Estimates, from a fitted model

Table. ML-estimated work function [electronvolts].
As0.23O0.77: 6.38
Cd3 Pb1 Te1: 4.44
As2 Cs1 Ru2: 1.89
Cr0.4Co0.6: 4.58
P63/mmc Ce0.7Eu0.3: 2.66
Fe4 Hf2 Sm1: 3.39
Pt3 Se4: 5.31
Y15N19: 2.91
P4/nmm CeTe1.82Se0.03: 4.25
Cd1 Cr2 S4 Te3 Y2: 4.87
Ag1 Cu1 F1 Se1: 5.27
Zr2Hg2Te5Se: 5.06
PrB1.761Ge4.109: 4.04
Ca1 K14 Mn2 S10: 3.07
Ge2TeC4Cl2O13: 5.82
B1 In1 Sb2: 4.50
I4/mmm Pr2.22Ba0.78Y2O7: 3.84
Ge1 Nb2 Te4: 4.48
AsNb2S4: 5.11
Ge6 Yb1: 4.28
Ru0.99Rh0.01: 5.25
Cs1 Fe2 Ti2: 2.32
Ru0.94Ir0.06Se2: 5.04
Ni0.08La0.92B6.09: 2.94